Formula, Symmetry, Theory, Predicted energy band gap [eV]
La2Cr2Ga4Ag, P4/nbm, ML-r2SCAN, 0.0